Estimates for ideal, clean interfaces

## R-3m RbLuSe2(0001) on Cmcm Ta3N5(001)
surrogate r2SCAN+rVV10 results
separation work: 0.36 J m-2

## film of rhombohedral ScAlCO (01-12) on tetragonal BaTe2 (112)
surrogate r2SCAN+rVV10 results
separation work: 0.94 J m-2

## film of cubic ZrN (100) on hexagonal Tc (10-10)
surrogate r2SCAN+rVV10 results
separation work: 3.19 J m-2

## film of ε-Ni3N (0001) on cubic HfO2 (111)
surrogate r2SCAN+rVV10 results
remark: this method failed a lab check: work of separation
separation work: 1.58 J m-2

## Fd-3m MgCu2(100) on P-3m1 HfTe2(0001)
surrogate r2SCAN+rVV10 results
separation work: 0.96 J m-2

## Pb (001) on rhombohedral perovskite-structured LaAlO3 (10−14)
surrogate r2SCAN+rVV10 results
remark: this method failed a lab check: a work of adhesion's change between two substrates
ideal work of separation (W_sep): 0.49 J m-2

## Pm-3m HoTl(111) on Pnma IrGe(011)
surrogate r2SCAN+rVV10 results
separation work: 2.92 J m-2

## film of orthorhombic NiGe (001) on tetragonal TaAs (001)
surrogate r2SCAN+rVV10 results
separation work: 3.71 J m-2

## Fd-3m LiGa(100) on Pnma YCuS2(100)
surrogate r2SCAN+rVV10 results
remark: this method failed a lab check: work of separation
separation work: 0.85 J m-2

## film of hexagonal YSF (10-10) on tetragonal LaOBr (001)
surrogate r2SCAN+rVV10 results
separation work: 0.27 J m-2

## TiN(001) on BaSO4(100) (baryte structure)
surrogate r2SCAN+rVV10 results
remark: this method failed a lab check: a work of adhesion's change between two substrates
ideal work of separation (W_sep): 0.85 J m-2

## film of full-Heusler Co2FeAl (110) on orthorhombic Hf3AlN (021)
surrogate r2SCAN+rVV10 results
separation work: 4.15 J m-2

## Nb (110) on W-terminated CuAl2-structured W2B (001)
surrogate r2SCAN+rVV10 results
remark: this method has passed no lab check, and failed one on pairs that react
ideal work of separation (W_sep): 5.7 J m-2

## AgMg (110) on rock salt-structured SrO (001)
surrogate r2SCAN+rVV10 results
remark: this method failed a lab check: a work of adhesion's change between two substrates
ideal work of separation (W_sep): 0.7 J m-2

## Pnma HfSi(210) on R-3c NdAlO3(01-12)
surrogate r2SCAN+rVV10 results
remark: this method failed a lab check: work of separation
separation work: 1.65 J m-2

## film of tetragonal Hf5Te4 (110) on monoclinic Pd7Se2 (001)
surrogate r2SCAN+rVV10 results
separation work: 1.92 J m-2

## Cu (111) on scheelite-structured SrMoO4 (112)
surrogate r2SCAN+rVV10 results
remark: this method failed a lab check: a work of adhesion's change between two substrates
ideal work of separation (W_sep): 0.7 J m-2

## film of cubic antiperovskite K3OI (100) on trigonal MgO2H2 (0001)
surrogate r2SCAN+rVV10 results
separation work: 0.79 J m-2

## P4/nmm ZrSiS(001) on Fm-3m Co2FeSi(111)
surrogate r2SCAN+rVV10 results
separation work: 1.94 J m-2

## film of hexagonal WC (10-11) on tetragonal NbP (101)
surrogate r2SCAN+rVV10 results
separation work: 3.75 J m-2

## film of D8m W5Si3 (100) on rhombohedral Ga2O3 (10-11)
surrogate r2SCAN+rVV10 results
remark: this method failed a lab check: work of separation
separation work: 2.35 J m-2

## film of cubic YZn (100) on trigonal Pr2O2S (01-11)
surrogate r2SCAN+rVV10 results
remark: this method failed a lab check: work of separation
separation work: 1.36 J m-2

## film of tetragonal TiSb2 (101) on tetragonal CuAl2 (110)
surrogate r2SCAN+rVV10 results
separation work: 1.58 J m-2

## film of hexagonal Ru7B3 (0001) on NaCl-type LiI (111)
surrogate r2SCAN+rVV10 results
remark: this method failed a lab check: work of separation
separation work: 1.26 J m-2

## film of MAX-phase Zr2InN (0001) on hexagonal Sr (10-11)
surrogate r2SCAN+rVV10 results
separation work: 1.78 J m-2

## Cmc21 SrBi2Ta2O9(110) on P42/mnm GeO2(110)
surrogate r2SCAN+rVV10 results
separation work: 1.18 J m-2

## Pnma NiSi(001) on C2/c BiVO4(010)
surrogate r2SCAN+rVV10 results
remark: this method failed a lab check: work of separation
separation work: 1.47 J m-2

## film of cubic TiC (100) on trigonal SrMg2As2 (0001)
surrogate r2SCAN+rVV10 results
remark: this method failed a lab check: work of separation
separation work: 0.96 J m-2

## film of rhombohedral LiPb (10-11) on cubic SrMg (100)
surrogate r2SCAN+rVV10 results
separation work: 1.36 J m-2

## film of fcc Cu (100) on rhombohedral BaSnF6 (10-10)
surrogate r2SCAN+rVV10 results
remark: this method failed a lab check: work of separation
separation work: 0.38 J m-2

## film of CaCu5-type YCo5 (10-10) on tetragonal MgF2 (110)
surrogate r2SCAN+rVV10 results
remark: this method failed a lab check: work of separation
separation work: 0.87 J m-2

## film of cubic ZrB12 (110) on hexagonal YSi2 (11-20)
surrogate r2SCAN+rVV10 results
separation work: 2.47 J m-2